Crystal  Symmetry  Theory  P(EF) [%]
Sn5Ir6B2  P-62m  ML-r2SCAN meta-GGA  6